Estimates from a network trained on simulations:

When the (11-20) surface of rhombohedral Be₂SiS₂ (R3m, no. 160) is calculated with ML-r2SCAN, the ionization potential (IP) is 5.21 eV.